A fitted model's guesses:

1. MgCu2/O-terminated diamond(110): ML-r2SCAN with HSE06 band edges (remark: this method failed a lab check) n-type Schottky barrier 3.8 eV
2. Zn2Fe7O12 (space group C2/m): ML-r2SCAN (remark: without LO-TO splitting) highest Γ-point phonon frequency 655 cm-1
3. As58S42 glass: an ML model of a learned potential mass density (ρ) 3.4 g cm⁻³
4. Sb(0001) on ZrO2(110) (polar orthorhombic hafnia structure): ML-r2SCAN+rVV10 (remark: this method failed a lab check) separation work 0.5 J/m2
5. Sc2GeSe(131) surface (space group Cmcm): ML-PBEsol surface energy σ 0.9 J/m2
6. cesium beryllium vanadium fluoride CsBe2VF8 (space group R-3), (0001) facet, from the bulk band edges: ML-HSE06 ionization energy 6.7 eV
7. Si0.82B0.18O1.77N0.093 glass: ML-r2SCAN+rVV10 (remark: a learned potential made the glass) ΔEf -2.8 eV atom⁻¹
8. TaTe4(100) deposited on ZrSi2(010): ML-r2SCAN+rVV10 (remark: this method failed a lab check) ideal work of separation (W_sep) 1.6 J/m2
9. calcium titanium oxide Ca2TiO4 (space group I-4): ML-r2SCAN average lattice thermal conductivity κL at 300 K without isotope scattering (Boltzmann transport equation, r2SCAN) 5 W/mK
10. Os(0001)/Ta2C(01−11) stack: ML-r2SCAN+rVV10 (remark: this method failed a lab check) separation work 4.9 J/m2
11. In4As3P (space group P-43m), Mg atom occupying an In lattice site (Mg_In): ML-r2SCAN+rVV10 with HSE06 band edges (remark: further charges may be stable) (1-/0) level relative to the valence band maximum 0.0 eV
12. molybdenum niobium boride MoNbB4 (space group Pmmn): ML-PBEsol bulk resistivity at room temperature 10 micro-ohm cm
13. DyY8Al10Ag2Ru2(001) surface (space group Pmmn): ML-r2SCAN surface energy σ 1.2 J/m2
14. MnPd5Co6 (space group Immm): ML-r2SCAN K0 179 GPa
15. Zn(10-10)/ML antimonene contact: ML-r2SCAN+rVV10 unrelaxed work of separation W_sep 0.4 J/m2
16. HfPt3/BAs(001): ML-r2SCAN with HSE06 band edges (remark: this method failed a lab check) n-type Schottky barrier 1.3 eV
17. amorphous H34C27La17Si22 at 1.967 g/cm³: ML-r2SCAN+rVV10 (remark: a learned potential made the glass) tensile modulus 79 GPa
18. 67.1ZrO2–15.6Al2O3–17.3HfO2 glass (mol%): ML-r2SCAN+rVV10 (remark: a learned potential made the glass) mass density (ρ) 5.7 g cm⁻³
19. Ni4GaAl (space group C2/m), Ni migration by the vacancy mechanism, path: the easiest: ML-r2SCAN on a learned potential's paths migration energy ΔEm 0.9 eV
20. barium palladium silicide Ba4Pd2Si21 (space group Ama2): ML-r2SCAN predicted energy gap 0.0 eV
21. Si3PPd6O (space group P3m1): ML-r2SCAN enthalpy of formation -0.7 eV atom⁻¹
22. Sr3CaSb5 (space group P63/mcm), neutral Sr vacancy, Sr-rich: ML-r2SCAN+rVV10 E_form 3.8 eV
23. Tl2PaOs3O12 (space group R-3m): ML-r2SCAN predicted energy gap 0.0 eV
24. 2L-Pb2Sb2S5: ML-r2SCAN+rVV10 (remark: this method failed a lab check) work of adhesion (Wad) 0.30 J/m2
25. Ca3GdIn3PdF24 (space group R-3): ML-r2SCAN electron band mass 18 m_e
26. monolayer α-In2Se3 (tetrahedral In down) on In(001): ML-r2SCAN+rVV10 unrelaxed work of separation W_sep 0.3 J/m2
27. Zn3InAsTe3 (space group Pmm2): ML-r2SCAN+rVV10 K0 53 GPa
28. body-centered cubic niobium metal, single manganese impurity atom: ML-r2SCAN E_sol relative to the pure solute element 0.2 eV
29. Ge3Cu2(301) surface (space group P4/mbm): ML-r2SCAN E_vac − EF 4.5 eV
30. CaAgSbTe3 (space group P2_1/m), La atom occupying a Ca lattice site (La_Ca), in the growth environment that most promotes this defect: ML-r2SCAN+rVV10 with HSE06 band edges (remark: further charges may be stable) defect formation enthalpy with the Fermi energy at midgap 0.3 eV
31. barium lanthanum aluminum germanide BaLaAl2Ge2 (space group P-3m1): ML-r2SCAN K0 59 GPa
32. YBiCuGeO6 (space group R3): ML-r2SCAN+U shear modulus 59 GPa